Machine-learning estimates, not calculations

At the ML-estimated r2SCAN+rVV10 level, HfIr₃(100) (Pm3̄m) on Ca(100) (Fm3̄m) shows an interface separation energy of 3.34 J/m^2.